Surrogate-model predictions

- PaAs<sub>2</sub>(001) (P4/nmm)/ZrRh<sub>3</sub>(111) (Pm-3m) junction: ML-r²SCAN+rVV10 work per unit area to separate the interface into two free surfaces 3.16 J m⁻²
- Ru<sub>2</sub>Si(010) (Pnma)/Ti<sub>3</sub>Ge(110) (I-4) junction: ML-r²SCAN+rVV10 work per unit area to separate the interface into two free surfaces 4.06 J m⁻²